an ML model of a dielectric-dependent hybrid with spin–orbit coupling predicts that β-Ga2O3/β-In0.5Ga1.5O3 on β-Al0.25In0.5Ga1.25O3(−201) (remark: this method failed a lab check) has a band offset VBM(β-Ga2O3) − VBM(β-In0.5Ga1.5O3) of -0.15 eV.
an ML model of a dielectric-dependent hybrid with spin–orbit coupling predicts that β-Ga1.5Al0.5O3/β-Al0.5In0.25Ga1.25O3 on β-Al0.75In0.5Ga0.75O3(010) (remark: this method failed a lab check) has a band offset VBM(β-Al0.5Ga1.5O3) − VBM(β-Al0.5In0.25Ga1.25O3) of 0.00 eV.
an ML model of a dielectric-dependent hybrid with spin–orbit coupling predicts that β-Ga1.75In0.25O3/β-Ga1.5In0.5O3 on β-Al0.75Ga1.25O3(010) (remark: this method failed a lab check) has a band offset VBM(β-In0.25Ga1.75O3) − VBM(β-In0.5Ga1.5O3) of -0.09 eV.
an ML model of a dielectric-dependent hybrid with spin–orbit coupling gives Sr0.5Ba0.5TiO3/KSb0.5Ta0.5O3 on LaAl0.75In0.25O3(001) (remark: this method failed a lab check) a band offset VBM(Ba0.5Sr0.5TiO3) − VBM(KTa0.5Sb0.5O3) of 0.98 eV.
an ML model of a dielectric-dependent hybrid with spin–orbit coupling predicts that Ca0.5Pb0.5Zr0.75Hf0.25O3/silver niobate on BaSn0.5Ge0.5O3(001) (remark: this method failed a lab check) has a band offset VBM(Ca0.5Pb0.5Zr0.75Hf0.25O3) − VBM(AgNbO3) of 0.30 eV.
an ML model of a dielectric-dependent hybrid with spin–orbit coupling gives β-Ga1.75In0.25O3/β-In0.5Al1.5O3 on β-Y1.25Ga0.75O3(−201) (remark: this method failed a lab check) a band offset VBM(β-In0.25Ga1.75O3) − VBM(β-Al1.5In0.5O3) of 0.19 eV.
an ML model of a dielectric-dependent hybrid with spin–orbit coupling predicts that BaHf0.5Ge0.5O3/LaAl0.75Y0.25O3 on BiAl0.75Sc0.25O3(001) (remark: this method failed a lab check) has a band offset VBM(BaHf0.5Ge0.5O3) − VBM(LaAl0.75Y0.25O3) of -0.38 eV.
an ML model of a dielectric-dependent hybrid with spin–orbit coupling gives PbTi0.25Hf0.75O3/Na0.5K0.5NbO3 on NaSbO3(001) (remark: this method failed a lab check) a band offset VBM(PbHf0.75Ti0.25O3) − VBM(K0.5Na0.5NbO3) of 1.18 eV.
an ML model of a dielectric-dependent hybrid with spin–orbit coupling predicts that β-In0.5Al1.5O3/β-Al0.5In0.25Ga1.25O3 on β-Ga2O3(001) (remark: this method failed a lab check) has a band offset VBM(β-Al1.5In0.5O3) − VBM(β-Al0.5In0.25Ga1.25O3) of -0.34 eV.
an ML model of a dielectric-dependent hybrid with spin–orbit coupling predicts that strontium germanate/Y0.5La0.5AlO3 on PrScO3(001) (remark: this method failed a lab check) has a band offset VBM(SrGeO3) − VBM(La0.5Y0.5AlO3) of 0.22 eV.
an ML model of a dielectric-dependent hybrid with spin–orbit coupling gives CaHfO3/SrSn0.75Ti0.25O3 on SrTiO3(001) (remark: this method failed a lab check) a band offset VBM(CaHfO3) − VBM(SrSn0.75Ti0.25O3) of 0.18 eV.
an ML model of a dielectric-dependent hybrid with spin–orbit coupling gives β-In0.5Al0.5GaO3/β-AlGa0.75In0.25O3 on β-In0.25Ga1.75O3(010) (remark: this method failed a lab check) a band offset VBM(β-Al0.5In0.5GaO3) − VBM(β-AlIn0.25Ga0.75O3) of 0.25 eV.
an ML model of a dielectric-dependent hybrid with spin–orbit coupling gives La0.5Y0.5Al0.5Sc0.5O3/lead titanate on LaScO3(001) (remark: this method failed a lab check) a band offset VBM(La0.5Y0.5Al0.5Sc0.5O3) − VBM(PbTiO3) of -1.18 eV.
an ML model of a dielectric-dependent hybrid with spin–orbit coupling predicts that KSb0.25Nb0.75O3/lanthanum scandate on Ba0.5Pb0.5TiO3(001) (remark: this method failed a lab check) has a band offset VBM(KNb0.75Sb0.25O3) − VBM(LaScO3) of -0.28 eV.
an ML model of a dielectric-dependent hybrid with spin–orbit coupling gives potassium tantalate/LaSc0.75Al0.25O3 on LaAl0.75Lu0.25O3(001) (remark: this method failed a lab check) a band offset VBM(KTaO3) − VBM(LaAl0.25Sc0.75O3) of -0.30 eV.
an ML model of a dielectric-dependent hybrid with spin–orbit coupling gives silver niobate/Sr0.5Pb0.5Sn0.75Ge0.25O3 on SrTiO3(001) (remark: this method failed a lab check) a band offset VBM(AgNbO3) − VBM(Sr0.5Pb0.5Sn0.75Ge0.25O3) of 0.16 eV.
an ML model of a dielectric-dependent hybrid with spin–orbit coupling gives barium germanate/KNb0.5Ta0.5O3 on Ba0.5Sr0.5TiO3(001) (remark: this method failed a lab check) a band offset VBM(BaGeO3) − VBM(KTa0.5Nb0.5O3) of 0.30 eV.
an ML model of a dielectric-dependent hybrid with spin–orbit coupling gives LaAl0.5Sc0.5O3/BaTi0.25Ge0.75O3 on GdScO3(001) (remark: this method failed a lab check) a band offset VBM(LaAl0.5Sc0.5O3) − VBM(BaTi0.25Ge0.75O3) of -0.09 eV.
an ML model of a dielectric-dependent hybrid with spin–orbit coupling predicts that CaTiO3/PbZr0.75Ti0.25O3 on BiScO3(001) (remark: this method failed a lab check) has a band offset VBM(CaTiO3) − VBM(PbZr0.75Ti0.25O3) of -0.76 eV.
an ML model of a dielectric-dependent hybrid with spin–orbit coupling gives Sr0.5Pb0.5Ti0.75Ge0.25O3/LaScO3 on CaHfO3(001) (remark: this method failed a lab check) a band offset VBM(Sr0.5Pb0.5Ti0.75Ge0.25O3) − VBM(LaScO3) of 0.87 eV.
an ML model of a dielectric-dependent hybrid with spin–orbit coupling predicts that Ca0.5Pb0.5SnO3/LaLuO3 on K0.5Ag0.5NbO3(001) (remark: this method failed a lab check) has a band offset VBM(Ca0.5Pb0.5SnO3) − VBM(LaLuO3) of 0.17 eV.
an ML model of a dielectric-dependent hybrid with spin–orbit coupling predicts that SrHf0.75Zr0.25O3/SrTi0.75Hf0.25O3 on SrHf0.25Ti0.75O3(001) (remark: this method failed a lab check) has a band offset VBM(SrZr0.25Hf0.75O3) − VBM(SrHf0.25Ti0.75O3) of -0.53 eV.
an ML model of a dielectric-dependent hybrid with spin–orbit coupling gives Pb0.5Ba0.5HfO3/Pb0.5Sr0.5ZrO3 on PbSnO3(001) (remark: this method failed a lab check) a band offset VBM(Ba0.5Pb0.5HfO3) − VBM(Sr0.5Pb0.5ZrO3) of -0.38 eV.
an ML model of a dielectric-dependent hybrid with spin–orbit coupling predicts that BaHf0.75Ge0.25O3/K0.5Ag0.5NbO3 on LaAl0.75Ga0.25O3(001) (remark: this method failed a lab check) has a band offset VBM(BaHf0.75Ge0.25O3) − VBM(K0.5Ag0.5NbO3) of -0.79 eV.